Estimates, from a fitted model

# ML-estimated highest phonon frequency [meV]; ML-estimated formation enthalpy [eV atom⁻¹]
Ta₃Br₈, 34.7 -1.03
Ce₃Cu₃Xe₂F₂₂, 84.5 -2.54
GaSCl₇ (Pc, monoclinic), 63.4 -0.77
Cs₂Ni(WO₄)₂ (P-1, triclinic), 118 -2.15
TbP₂, 50.7 -1.20
Mg₄Ge₆Ir₇, 42.3 -0.51
SiV4S8, 65.3 -1.07
CaV₂Os₄O₁₂, 94.6 -1.72
YFe₃B₄O₁₂, 161 -2.47
Ba4CN4 (Pnma), 208 -0.81
MnNdS₃, 44.4 -1.67
SrGe₇P₁₂, 53.7 -0.23
ZrSiTe₄, 48.4 -0.63
SrMg₂Sn₂, 29.2 -0.51
Ho0.94Lu0.06MnO3, 80.8 -3.04
Sr2Fe0.8245Cr0.1455Te0.89O6, 95.6 -2.39
TiCoSb0.9P0.1, 37.3 -0.69
Eu₄Fe₃Si₁₀N₁₉, 127 -1.29
NaEuF₄, 52.1 -3.81
Ca₃MoS₆ (P2₁/c, monoclinic), 56.2 -1.60
Li₆Fe₃BS₉, 80.5 -1.05
MgGaGeF, 43.0 -1.34
Zr0.75Sc0.25O1.9174, 94.5 -3.80
Zn₂HgSe₃, 28.7 -0.63